A fitted model's guesses.

| Formula | Functional | Remark | n-type barrier height [eV] |
|---|---|---|---|
| TiNiGa/AlGaN2 (000-1) Schottky junction | ML-r²SCAN with HSE06 band edges | this method failed a lab check | 1.72 |
| YIr2/O-terminated diamond (111) Schottky junction | ML-r²SCAN with HSE06 band edges | this method failed a lab check | 4.37 |
| Ti2Pd/BAs (110) Schottky junction | ML-r²SCAN with HSE06 band edges | this method failed a lab check | 1.26 |
| Ho/β-Ga2O3 (-201) Schottky junction | ML-r²SCAN with HSE06 band edges | this method failed a lab check; 4f levels left out | -0.16 |